# A fitted model's guesses for known or invented materials

Task: estimate the ML-r2SCAN result for Y3Hf3Nb2Ge4 (space group I4mm).
Answer: L* value 75.5

Q: What does ML-r2SCAN give for Pd4In3Ge (space group Pmm2)?
A: The L* value is 81.8.

Task: estimate the ML-r2SCAN result for GaCu2SnRh2 (space group Amm2).
Answer: L* value 76.7

Q: What does ML-r2SCAN give for Cu4Ni10Ag2Pd5 (space group Cmm2)?
A: The L* value is 84.1.

Q: What does ML-r2SCAN give for Y6Al12Ga5As8Pt4W5 (space group P4/mmm)?
A: The L* value is 74.5.

Q: What does ML-r2SCAN give for Dy2Rh3Mg (space group P4/mmm)?
A: The L* value is 76.3.

Q: What does ML-r2SCAN give for Ag7Fe5In (space group Imm2)?
A: The L* value is 82.8.

Task: estimate the ML-r2SCAN result for NbZnS (space group Amm2).
Answer: L* value 74.6